compound; symmetry; functional; enthalpy of formation [eV/atom]
rhombohedral CeLaH2I4; R32, no. 155; ML-r2SCAN+rVV10; -1.43
tetragonal Nb2Co5O9; I4/mmm, no. 139; ML-r²SCAN; -1.75
triclinic K2Pd19Te30Br6; P-1, no. 2; ML-r2SCAN+rVV10; -0.43
triclinic W8CoZn15O32; P1, no. 1; ML-HSE; -1.60
monoclinic C4H4CdCl4O6; P2_1/c, no. 14; ML-r2SCAN+rVV10; -0.85
monoclinic Si3Ni12GeO20; P2_1, no. 4; ML-r2SCAN+U; -1.75
orthorhombic In9Al2Ti4Sc3Ca3; Cmce, no. 64; ML-r²SCAN; -0.44
triclinic Zn2La13; P-1, no. 2; ML-r²SCAN; -0.06
triclinic Hg2NaSe2Cl; P1, no. 1; ML-r2SCAN+rVV10; -0.76
monoclinic BiIn2Pd8; C2/m, no. 12; ML-r²SCAN; -0.38
tetragonal ZnBa2Si2OS6; P-42_1m, no. 113; ML-r²SCAN; -1.74
monoclinic Au2Cu5Fe2; C2/m, no. 12; ML-r²SCAN; 0.06
Ba3ErAg4Ge7; P321; ML-r²SCAN; -0.47
orthorhombic Ni5TiSb3; Cmcm, no. 63; ML-r²SCAN; -0.25
orthorhombic In5PdZr; Pnma, no. 62; ML-r²SCAN; -0.35
rhombohedral ZrTl3Sb3O8; R-3m, no. 166; ML-r2SCAN+rVV10; -1.64
rhombohedral AgFe4Y5; R-3m, no. 166; ML-r²SCAN; 0.08
Mg4RhPt6Sb6; Im-3m; ML-r²SCAN; -0.57
Ba2CuIr4Ge3; P-4m2; ML-r²SCAN; -0.48
orthorhombic Sr8InGa3B4Pd24; Amm2, no. 38; ML-r²SCAN; -0.62
trigonal HgAg2Rb3Br9; P-3m1, no. 164; ML-r2SCAN+rVV10; -1.07
hexagonal WB2C3; P-6m2, no. 187; ML-r²SCAN; 0.01
tetragonal Ti3SbRh2Al3; P4mm, no. 99; ML-r²SCAN; -0.69
orthorhombic Pd3Nb2Se8; Pbam, no. 55; ML-r2SCAN+rVV10; -0.69